These calculated values have been blurred a little, so none is exact.

The predicted band offset shift (In0.5Al0.5As − In0.5Ga0.5As) for Bi in place of As at the interface of In0.5Al0.5As on In0.5Ga0.5As(001) (0.72×10¹⁴ per cm²), using approximate r²SCAN, is -0.01 eV.
What does approximate HSE06 with spin–orbit coupling give for the bulk-to-site segregation energy of B for Si in plane 1 (site 1, with 1 Ti and 4 Si as neighbours) at a contact of amorphous Ti0.50Si0.50 on Si, sample 4? about -0.60 eV.
The approximate HSE result for the maximum E_saddle among steps that move the dopant of diffusion of Te-site Se via Te vacancies in zinc-blende ZnTe (F-43m, q = +2) is 1.5 eV.
In approximate r²SCAN+rVV10 with HSE06 band edges, the band offset VBM(Ag2ZnSnS4) − VBM(BP) associated with I-42m Ag2ZnSnS4(001) on F-43m BP(110) is 0.4 eV.
Evaluating the band offset CBM(SrZrO3) − CBM(CrN) for Pnma SrZrO3(010) on Fm-3m CrN(100) with approximate r²SCAN+rVV10 with HSE06 band edges gives 0.3 eV.
In approximate r²SCAN, the interfacial segregation energy relative to bulk Si0.5Ge0.5 associated with C in place of Ge or Si at the interface of Si0.5Ge0.5 on Si(111) (0.65×10¹⁴ per cm²) (remark: the alloy is an ordered stand-in) is about -0.16 eV.
Applied to the Si-Sc pair (Si_Zr–Sc_Zr) in monoclinic ZrO2 (remark: some electrons of Sc_Zr–Si_Zr(-2) may be the host's own; some electrons of Sc_Zr–Si_Zr(-3) may be the host's own), approximate PBE0 gives the (2-/3-) thermodynamic transition level above the valence band edge as about 5.0 eV.
Q: What is the approximate HSE E_bind (positive means attraction) for neutral pair from neutral constituents for the H-S pair (H_i–S_C) in 4H-SiC? A: about 3.24 eV.
We consider a PbO/Sb2Te2Se van der Waals heterostructure, for which the approximate r²SCAN+rVV10 with HSE06 band edges band offset CBM(PbO) − CBM(Sb2Te2Se) is 2.05 eV.
Modelling P in place of Ge or Si at the interface of Ge on Si(110) (1.59×10¹⁴ per cm²) with approximate HSE, one finds that the E_seg (from bulk Ge) is about -0.1 eV.
What does approximate HSE06 with spin–orbit coupling give for the bulk-to-site segregation energy of Al for Si in plane 2 (site 3, with 4 Si as neighbours) at a contact of amorphous Ti0.50Si0.50 on Si, wide sample 6? -1.5 eV.
Evaluating the ΔE for impurity transfer (bulk Ge → bulk GaAs) for H in an interfacial interstitial site of the GaAs/Ge(001) heterostructure (1.55×10¹⁴ per cm²) (remark: another sort of site lies lower) with approximate r²SCAN gives about 0.24 eV.
With approximate HSE, the energy difference, interfacial interstitial minus principal interface site for Li in an interfacial interstitial site of the GaP/Si(001) heterostructure (1.69×10¹⁴ per cm²) is 0.0 eV.
The approximate r²SCAN+rVV10 with HSE06 band edges value of the band offset VBM(PbBi2Te4) − VBM(In2Se3-tet) for an In2Se3-tet/PbBi2Te4 van der Waals heterostructure (remark: this method failed a lab check: barrier for holes) is -0.2 eV.
The barrier height Φ_Bn obtained with approximate r²SCAN with HSE06 band edges for AlN (000-1) contacted by V3B2 (remark: this method failed its lab check) is about 2.06 eV.
The approximate r²SCAN number for the energy barrier for migration within the (0 0 1) plane of diffusion of Be-site Ga via Be vacancies in wurtzite BeO (P63mc, q = -1) is 2.1 eV.
